Formula; Space group; Functional; Largest local moment [Bohr magnetons]
Co6Si5Ni7Ru2Pt2; Amm2; ML-r²SCAN; 1.80